ML-r2SCAN+rVV10 predicts that Ta₀.₄₇Ti₀.₂₉Zr₀.₂₄O₂.₂₃₅ glass (remark: a learned potential made the glass) has a gravimetric density of 6.3 g/cm³.

ML-r2SCAN+rVV10 with HSE06 band edges predicts that the t-HfO₂(001)/YNbO₄(010) interface has a ΔEv (HfO₂ relative to YNbO₄) of 0.1 eV.

ML-r2SCAN meta-GGA gives Ba₂S₅Y₂ (space group P2/m) a shear modulus μ of 28 GPa.

ML-r2SCAN meta-GGA predicts that ordered Sr₀.₇₅Ca₀.₂₅S (space group Cmmm) has an incompressibility of 54 GPa.

ML-r2SCAN meta-GGA gives the (100) surface of Ta3Nb3B4 (space group Amm2) an electron work function of 3.9 eV.

ML-r2SCAN meta-GGA predicts that Y3Bi on amorphous HfO2 (remark: a learned potential made the glass; this method failed a lab check) has an effective work function of 3.2 eV.

ML-r2SCAN meta-GGA gives La3AlO6 (space group P3m1) an effective hole mass of 3.1 m_0.

ML-HSE06 hybrid DFT gives amorphous As12Ga5Te83 (remark: a learned potential made the glass) a predicted band gap excluding tail states of 1.2 eV.

ML-r2SCAN+rVV10 with HSE06 band edges gives the GaP(110)/ScAlN₂(010) [wurtzite (10-10)] interface a ΔEv (GaP relative to ScAlN₂) of 1.5 eV.

ML-r2SCAN+rVV10 with HSE06 band edges gives Cr₅B₃(112) on RbGeI₃(110) (remark: this method failed a lab check) an electron Schottky barrier of 0.8 eV.

ML-r2SCAN meta-GGA gives a neutral O vacancy in Y8W3HfNb4O24 (space group Pm-3m) (O-rich) a defect formation enthalpy ΔHf of 5.2 eV.

an ML model of a dielectric-dependent hybrid+SOC gives NaSbO3/CaHfO3 on LSAT(001) (remark: this method failed a lab check) a ΔEc (CaHfO₃ relative to NaSbO₃) of 3.6 eV.